Task: estimate the ML-r2SCAN+rVV10 result for a-Al2O3–Ta2O5 (87 mol% Al2O3, 13 mol% Ta2O5) (remark: a learned potential made the glass).
Answer: Young's modulus (Y) 154 GPa

Task: estimate the ML-DFT (r2SCAN) result for LaRh4Ag in F-43m.
Answer: elastic shear modulus 55 GPa